{"formula": "P-3m1 TiS2(0001) on P4/nmm AgLaOS(001)", "xc": "ML-r2SCAN+rVV10", "remark": "this method failed a lab check", "work of separation [J/m²]": 0.90}